Crystal, Space group, Method, Result
Hf2ZrIr(1 3 1) slab, Cmcm, ML-r2SCAN, E_vac − E_F 3.94 eV
Gd4Bi2O9, P-3m1, ML-HSE06, high-frequency relative permittivity 4.46